The (100) surface of Sr2ZnTeO6 (I4/m) was studied in ML-r²SCAN, where its γ_surf equals 1.21 J/m^2.